Task: estimate the ML-r2SCAN result for orthorhombic La5ZnGa8Ni3Pt4 (No. 38).
Answer: free-carrier plasma frequency 3.14 eV

Q: What does ML-r2SCAN give for the (11-21) surface of Ca2SeS (P-6m2)?
A: The surface energy γ is 0.76 J/m².

Q: What does ML-HSE06 give for the (001) face of monoclinic PbS2O3 (No. 4) (from the bulk band edges)?
A: The valence band maximum below the vacuum level is 7.00 eV.

Q: What does ML-r2SCAN+rVV10 give for ML PtS2 supported on Ru (10-10)?
A: The work of separation without relaxation is 3.37 J/m².

Task: estimate the ML-r2SCAN+rVV10 with HSE06 band edges result for Fm-3m PbTe (100) with a Fddd RuAl2 (001) overlayer.
Answer: band offset VBM(RuAl2) − VBM(PbTe) 0.96 eV

Q: What does ML-r2SCAN+rVV10 give for HgPt4Se3 (I-42m)?
A: The bulk modulus B is 125 GPa.

Q: What does ML-r2SCAN+rVV10 give for a V (110) coating on wurtzite-type GaN (10−10) (remark: this method failed a lab check)?
A: The work of separation (WoS) is 3.56 J/m².

Task: estimate the ML-HSE06 result for Ba2SrSc2O6 (I4/mmm).
Answer: estimated energy gap 3.89 eV

Q: What does ML-HSE06 give for the (011) face of triclinic WPO3F (No. 2) (from the bulk band edges)?
A: The valence band maximum below the vacuum level is 6.73 eV.

Q: What does ML-HSE06 give for bromine on the sulfur site in monoclinic BaS2 (barium disulfide) (No. 15) (remark: further charges may be stable)?
A: The (0/−) thermodynamic transition level above the valence band edge is 1.72 eV.

Q: What does ML-RPBE give for the (001) surface of LaNiAuGa2 (P4/nmm)?
A: The RPBE adsorption energy of C is 2.77 eV.

Task: estimate the ML-HSE06+SOC result for the Si0.625Ge0.3125Sn0.0625/Si0.875Ge0.125 interface, (001) orientation, at the in-plane lattice constant of Si (remark: this method failed a lab check).
Answer: band offset CBM(Si0.875Ge0.125) − CBM(Si0.625Ge0.3125Sn0.0625) -0.05 eV